# Approximate values from a learned model for real and hypothetical materials

Calculations on Zr3GeO7 in P21/m with ML-HSE06 hybrid DFT yield a high-frequency dielectric constant of 4.60. Calculations on BaSr7Mo8O24 in P2 with ML-r2SCAN+U and HSE06 yield a high-frequency dielectric constant of 6.76. With ML-r2SCAN meta-GGA, we obtain for AlHfVO6 (aluminum hafnium vanadium oxide) in P212121, #19 a high-frequency dielectric constant of 5.34. Calculations on KTlBa5Nb8O26 in Cm, #8 with ML-r2SCAN meta-GGA yield a high-frequency dielectric constant ε_∞ (r2SCAN) of 4.79. Calculations on Sr2ZnAsN in P21/m, #11 with ML-r2SCAN and r2SCAN+rVV10 yield a high-frequency dielectric constant of 7.60. With ML-r2SCAN+U and HSE06, we obtain for Ba7MgMn6O19 (barium magnesium manganese oxide) in P1, #1 a high-frequency dielectric constant of 4.42. Calculations on ScAlAs2 (scandium aluminum arsenide) in Pmc21, #26 with ML-r2SCAN meta-GGA yield a high-frequency dielectric constant ε_∞ (r2SCAN) of 8.9. With ML-r2SCANh, we obtain for CuScZrS4 (copper scandium zirconium sulfide) in Imma, #74 a high-frequency dielectric constant of 8.8.